Estimates, from a fitted model

For each compound: ML-estimated band gap [electronvolts]; ML-estimated hardness H [GPa]; ML-estimated thermal conductivity [W/(cm K)]
Hf0.05Zr0.95NCl 2.76, 6.0, 0.062
Pb0.89Ag0.11Se 0.39, 0.71, 0.0053
monoclinic KGe2P3 (C2/c, #15) 1.44, 4.21, 0.057
K0.1Rb0.9NiF3 5.23, 2.12, 0.0365
Na8SnP4 1.28, 2.42, 0.0146
GaSb3In2 0.28, 3.08, 0.060
Ag4PtGe2S7 1.68, 1.87, 0.00343
Fe2KO12W3 2.18, 5.7, 0.0301
HfZnHg3Te4Cl16 2.77, 0.81, 0.00451
Cs0.94Rb0.06ErZnSe3 2.53, 1.83, 0.0094
KICl2O2 3.55, 0.59, 0.0060
Cu2Sb2S7 1.26, 2.13, 0.0141
K4Ru4B4.75Si14.25 0.94, 9.4, 0.111
Cs2CuCl2Br2 1.91, 0.91, 0.0067
C5.6Ir1.4H6S5 2.14, 1.99, 0.0314
In0.7Ni0.3TaO4 3.81, 9.5, 0.0333